Si₁₈H₁₈ClTa₃O₄ (#1) | ML-r2SCAN+rVV10 | predicted band gap: 1.44 eV
film of Cu₆Sn₅(001) [C2/c] on YGe(010) [Cmcm] | ML-r2SCAN+rVV10 (remark: this method failed a lab check) | interfacial work of separation: 2.00 J/m2
CsRb₇Yb₈O₁₆ (#2) | ML-r2SCAN, quasi-harmonic to first order | direction-averaged linear expansion coefficient αL(300 K) computed with the r2SCAN functional: 12.5 ×10⁻⁶ K⁻¹
HgZn₂Be₃Te₆ (#26), (010)-oriented surface | ML-r²SCAN | surface energy γ: 0.27 J/m2
CsAuTe₂Se (#15) | ML-HSE | predicted band gap: 1.16 eV
Ta₇Al₁₅Zn (#2) | ML-r²SCAN (remark: without LO-TO splitting) | ω_max(Γ): 410 cm^-1
NaCl(110) [Fm-3m] covered by SrCuAs(0001) [P6₃/mmc] | ML-r2SCAN+rVV10 with HSE06 band edges | valence band offset of SrCuAs with respect to NaCl: 5.68 eV
a-ZrO₂ with a Nb₃Re metal gate, with 2 O/nm² at the interface | ML-r²SCAN (remark: a learned potential made the glass) | work of adhesion Wad for rigid separation: 3.64 J/m2